# Machine-learning estimates (not simulated directly)

Crystal	Method	Remark	Result
Ga₀.₆₈₇₅In₀.₃₁₂₅As/AlP₀.₃₁₂₅As₀.₆₈₇₅ heterostructure on a (001) GaAs substrate	ML-HSE06 + SOC	this method failed a lab check	valence-band edge of In₀.₃₁₂₅Ga₀.₆₈₇₅As above that of AlAs₀.₆₈₇₅P₀.₃₁₂₅ 0.8 eV
In0.625Al0.25Ga0.125P/In0.6875Al0.25Ga0.0625As on InP(001)	ML-HSE06 + SOC	this method failed a lab check	valence-band edge of In₀.₆₂₅Al₀.₂₅Ga₀.₁₂₅P above that of In₀.₆₈₇₅Al₀.₂₅Ga₀.₀₆₂₅As -0.4 eV
In₀.₁₈₇₅Al₀.₁₂₅Ga₀.₆₈₇₅As/InP₀.₁₈₇₅As₀.₈₁₂₅ heterostructure on a (110) In₀.₃₆Ga₀.₆₄As substrate	ML-HSE06 + SOC	this method failed a lab check	valence-band edge of In₀.₁₈₇₅Al₀.₁₂₅Ga₀.₆₈₇₅As above that of InAs₀.₈₁₂₅P₀.₁₈₇₅ -0.2 eV
Ge/Hg₀.₄₃₇₅Zn₀.₂₅Cd₀.₁₂₅Mg₀.₁₈₇₅Se heterostructure on a (001) In₀.₂₅Al₀.₇₅As substrate	ML-HSE06 + SOC	this method failed a lab check	valence-band edge of Ge above that of Hg₀.₄₃₇₅Zn₀.₂₅Cd₀.₁₂₅Mg₀.₁₈₇₅Se 1.1 eV
In0.9375Ga0.0625As/GaP0.25Sb0.75 on InP(001)	ML-HSE06 + SOC	this method failed a lab check	valence-band edge of In₀.₉₃₇₅Ga₀.₀₆₂₅As above that of GaP₀.₂₅Sb₀.₇₅ -0.4 eV
In₀.₉₃₇₅Ga₀.₀₆₂₅As₀.₉₃₇₅P₀.₀₆₂₅/GaSb₀.₄₃₇₅As₀.₅₆₂₅ heterostructure on a (001) InAs substrate	ML-HSE06 + SOC	this method failed a lab check	valence-band edge of In₀.₉₃₇₅Ga₀.₀₆₂₅As₀.₉₃₇₅P₀.₀₆₂₅ above that of GaAs₀.₅₆₂₅Sb₀.₄₃₇₅ -0.4 eV
Cd₀.₃₁₂₅Zn₀.₆₈₇₅Se/Zn₀.₅₆₂₅Cd₀.₁₈₇₅Mg₀.₂₅S₀.₄₃₇₅Se₀.₁₂₅Te₀.₄₃₇₅ heterostructure on a (001) Zn₀.₈₇₅Cd₀.₁₂₅Se substrate	ML-HSE06 + SOC	this method failed a lab check	valence-band edge of Zn₀.₆₈₇₅Cd₀.₃₁₂₅Se above that of Zn₀.₅₆₂₅Cd₀.₁₈₇₅Mg₀.₂₅S₀.₄₃₇₅Se₀.₁₂₅Te₀.₄₃₇₅ -0.3 eV
Hg0.6875Zn0.3125Te/CdTe on CdTe(001)	ML-HSE06 + SOC	this method failed a lab check	valence-band edge of Hg₀.₆₈₇₅Zn₀.₃₁₂₅Te above that of CdTe 0.4 eV
InAs/In₀.₂₅Al₀.₇₅As₀.₂₅Sb₀.₇₅ heterostructure on a (001) InP substrate	ML-HSE06 + SOC	this method failed a lab check	valence-band edge of InAs above that of In₀.₂₅Al₀.₇₅As₀.₂₅Sb₀.₇₅ -0.3 eV
Si/Cd0.1875Mg0.8125S0.9375Te0.0625 on Ge(110)	ML-HSE06 + SOC	this method failed a lab check	valence-band edge of Si above that of Cd₀.₁₈₇₅Mg₀.₈₁₂₅S₀.₉₃₇₅Te₀.₀₆₂₅ 1.7 eV
In₀.₅Al₀.₁₂₅Ga₀.₃₇₅As/GaSb₀.₄₃₇₅As₀.₅₆₂₅ heterostructure on a (001) InP substrate	ML-HSE06 + SOC	this method failed a lab check	valence-band edge of In₀.₅Al₀.₁₂₅Ga₀.₃₇₅As above that of GaAs₀.₅₆₂₅Sb₀.₄₃₇₅ -0.4 eV
Ga₀.₅₆₂₅Al₀.₄₃₇₅Sb/Hg₀.₁₈₇₅Mg₀.₈₁₂₅S₀.₄₃₇₅Te₀.₅₆₂₅ heterostructure on a (001) ZnTe substrate	ML-HSE06 + SOC	this method failed a lab check	valence-band edge of Al₀.₄₃₇₅Ga₀.₅₆₂₅Sb above that of Hg₀.₁₈₇₅Mg₀.₈₁₂₅S₀.₄₃₇₅Te₀.₅₆₂₅ 1.3 eV
Cd₀.₇₅Zn₀.₂₅Se/In₀.₀₆₂₅Al₀.₉₃₇₅As₀.₆₂₅Sb₀.₃₇₅ heterostructure on a (001) GaAs substrate	ML-HSE06 + SOC	this method failed a lab check	valence-band edge of Zn₀.₂₅Cd₀.₇₅Se above that of In₀.₀₆₂₅Al₀.₉₃₇₅As₀.₆₂₅Sb₀.₃₇₅ -1.0 eV
In0.8125Al0.125Ga0.0625As/In0.25Al0.75As0.4375Sb0.5625 on InAs(001)	ML-HSE06 + SOC	this method failed a lab check	valence-band edge of In₀.₈₁₂₅Al₀.₁₂₅Ga₀.₀₆₂₅As above that of In₀.₂₅Al₀.₇₅As₀.₄₃₇₅Sb₀.₅₆₂₅ -0.1 eV
Zn₀.₃₇₅Hg₀.₆₂₅S/CdSe heterostructure on a (001) InP substrate	ML-HSE06 + SOC	this method failed a lab check	valence-band edge of Hg₀.₆₂₅Zn₀.₃₇₅S above that of CdSe -0.1 eV
Al₀.₈₇₅In₀.₁₂₅Sb/In₀.₃₇₅Al₀.₆₂₅As₀.₆₂₅Sb₀.₃₇₅ heterostructure on a (001) In₀.₈₁₂₅Ga₀.₁₈₇₅As substrate	ML-HSE06 + SOC	this method failed a lab check	valence-band edge of In₀.₁₂₅Al₀.₈₇₅Sb above that of In₀.₃₇₅Al₀.₆₂₅As₀.₆₂₅Sb₀.₃₇₅ 0.4 eV
In₀.₃₇₅Ga₀.₆₂₅As₀.₁₈₇₅P₀.₈₁₂₅/Cd₀.₄₃₇₅Zn₀.₅₆₂₅S heterostructure on a (001) InP substrate	ML-HSE06 + SOC	this method failed a lab check	valence-band edge of In₀.₃₇₅Ga₀.₆₂₅As₀.₁₈₇₅P₀.₈₁₂₅ above that of Zn₀.₅₆₂₅Cd₀.₄₃₇₅S 1.0 eV
InSb₀.₂₅P₀.₇₅/Ga₀.₈₇₅Al₀.₁₂₅Sb heterostructure on a (001) In₀.₅₅₅Ga₀.₄₄₅As substrate	ML-HSE06 + SOC	this method failed a lab check	valence-band edge of InP₀.₇₅Sb₀.₂₅ above that of Al₀.₁₂₅Ga₀.₈₇₅Sb -0.6 eV
Zn₀.₇₅Cd₀.₂₅S₀.₁₈₇₅Se₀.₁₂₅Te₀.₆₈₇₅/Cd₀.₀₆₂₅Mg₀.₉₃₇₅S₀.₈₁₂₅Se₀.₁₈₇₅ heterostructure on a (001) GaAs substrate	ML-HSE06 + SOC	this method failed a lab check	valence-band edge of Zn₀.₇₅Cd₀.₂₅S₀.₁₈₇₅Se₀.₁₂₅Te₀.₆₈₇₅ above that of Cd₀.₀₆₂₅Mg₀.₉₃₇₅S₀.₈₁₂₅Se₀.₁₈₇₅ 2.2 eV
GaP/In0.625Al0.375As0.25P0.75 on In0.15Ga0.85As(001)	ML-HSE06 + SOC	this method failed a lab check	valence-band edge of GaP above that of In₀.₆₂₅Al₀.₃₇₅As₀.₂₅P₀.₇₅ 0.3 eV
Al₀.₂₅Ga₀.₇₅As₀.₅₆₂₅Sb₀.₄₃₇₅/In₀.₆₈₇₅Al₀.₃₁₂₅As₀.₂₅P₀.₇₅ heterostructure on a (001) InP substrate	ML-HSE06 + SOC	this method failed a lab check	valence-band edge of Al₀.₂₅Ga₀.₇₅As₀.₅₆₂₅Sb₀.₄₃₇₅ above that of In₀.₆₈₇₅Al₀.₃₁₂₅As₀.₂₅P₀.₇₅ 0.7 eV
Al0.75Ga0.25As0.3125Sb0.6875/AlAs0.4375P0.3125Sb0.25 on InP(001)	ML-HSE06 + SOC	this method failed a lab check	valence-band edge of Al₀.₇₅Ga₀.₂₅As₀.₃₁₂₅Sb₀.₆₈₇₅ above that of AlAs₀.₄₃₇₅P₀.₃₁₂₅Sb₀.₂₅ 0.5 eV
In0.5Al0.4375Ga0.0625As0.875Sb0.125/Al0.1875Ga0.8125As0.375Sb0.625 on In0.75Al0.25As(001)	ML-HSE06 + SOC	this method failed a lab check	valence-band edge of In₀.₅Al₀.₄₃₇₅Ga₀.₀₆₂₅As₀.₈₇₅Sb₀.₁₂₅ above that of Al₀.₁₈₇₅Ga₀.₈₁₂₅As₀.₃₇₅Sb₀.₆₂₅ -0.5 eV
GaAs0.625Sb0.375/Ge on Ge(001)	ML-HSE06 + SOC	this method failed a lab check	valence-band edge of GaAs₀.₆₂₅Sb₀.₃₇₅ above that of Ge -0.1 eV